Machine-learning estimates, not calculations

Task: estimate the surrogate HSE06 hybrid DFT result for the Mg_Si–Sr_Si center in 4H-SiC (space group P6_3mc) (remark: shallow levels aren't counted).
Answer: transition level ε(2−/3−) measured from the VBM 2.07 eV

Q: What does ML-predicted HSE06 hybrid DFT give for the C_P–Ga_P center in zinc blende InP?
A: The binding energy of the complex for (C_P–Ga_P) (q = +1) formed from C_P (q = -1) + Ga_P (q = +2) (> 0 is attractive) is 0.98 eV.

Task: estimate the surrogate r2SCAN meta-GGA result for Ru_i diffusion in zinc blende ZnS (charge state +1).
Answer: migration barrier 0.71 eV

Task: estimate the surrogate HSE06 hybrid DFT result for the As_N–Br_N center in 2H-AlN (remark: shallow levels aren't counted).
Answer: transition level ε(2+/0) measured from the VBM 4.26 eV

Q: What does estimated HSE06 hybrid DFT give for P on O's site next to Ti on Al's site in rhombohedral LaAlO3 (space group R-3c) (remark: shallow levels aren't counted)?
A: The acceptor ionization energy (0/−) is 4.33 eV.

Q: What does surrogate HSE06 hybrid DFT give for the Fe_Hf–Fe_i center in baddeleyite-type HfO2 (remark: shallow levels aren't counted)?
A: The transition level ε(+/0) measured from the VBM is 2.5 eV.

Task: estimate the ML-predicted HSE06 hybrid DFT result for the Cl_As–Mg_Al center in zinc blende AlAs.
Answer: binding energy of the complex for (Cl_As–Mg_Al) (q = -1) formed from Cl_As (q = 0) + Mg_Al (q = -1) (> 0 is attractive) 0.72 eV

Task: estimate the ML-predicted HSE06 hybrid DFT result for a vacancy of C next to interstitial Fe in C (space group Fd-3m) (remark: shallow levels aren't counted).
Answer: transition level ε(0/−) measured down from the CBM 2.26 eV